crystal & symmetry & theory & remark & result \\
\hline
trigonal niobium vanadium chromium carbide Nb$_4$V$_2$Cr$_2$C$_7$ & P$\bar{3}$1m & ML-r²SCAN & - & plasma frequency ω$_p$ 2.73 eV \\
Co (10$\bar{1}$0)/1L PbI$_2$ & - & ML-r²SCAN+rVV10 & - & ideal work of separation (unrelaxed) 0.58 J/m2 \\
CoAl contact to H-terminated diamond (111) & - & ML-r²SCAN & - & specific interface energy γ$_i$ 1.07 J/m2 \\
Ta$_2$Ni contact to Si (001) & - & ML-r²SCAN with HSE06 band edges & this method failed a lab check & n-type Schottky barrier 0.47 eV \\
crystalline TiLuN$_2$/amorphous ZrO$_2$ & - & ML-r²SCAN & a learned potential made the glass & work of separation W$_{sep}$ without relaxation 2.46 J/m2 \\
monoclinic rubidium potassium lanthanum iodide Rb$_2$KLaI$_6$ & P2$_1$/c & ML-r²SCAN+rVV10 & - & effective mass of a hole (m*$_h$) 8.0 m0 \\
silicon strontium oxide glass (Si$_{0.57}$Sr$_{0.43}$O$_{1.57}$) & - & ML-r²SCAN+rVV10 & a learned potential made the glass & modulus of elasticity in tension 63 GPa \\
tetragonal Na$_2$Zn$_3$(V$_2$O$_7$)$_2$ & P4$_2$nm & ML-r²SCAN & - & incompressibility 55 GPa \\
hexagonal AlN (10$\bar{1}$0) deposited on rhombohedral Bi$_2$Se$_3$ (0001) & - & ML-r²SCAN+rVV10 & this method failed a lab check & work of separation (WoS) 0.53 J/m2 \\
interface of Ga$_{0.8125}$Al$_{0.1875}$Sb with CdSe$_{0.75}$S$_{0.25}$, (001) orientation, at the in-plane lattice constant of GaSb & - & ML-HSE06 + SOC & this method failed a lab check & valence band offset E$_v$(Al$_{0.1875}$Ga$_{0.8125}$Sb) − E$_v$(CdS$_{0.25}$Se$_{0.75}$) 1.45 eV \\
trigonal Ca$_3$Ba$_2$GeS$_6$(01$\bar{1}$4) slab & P$\bar{3}$m1 & ML-r²SCAN+rVV10 & - & ionization potential 4.21 eV \\
Ca2Zr3O8 & C2/m & ML-DD-r²SCANH with spin-orbit coupling & - & estimated band gap 6.72 eV \\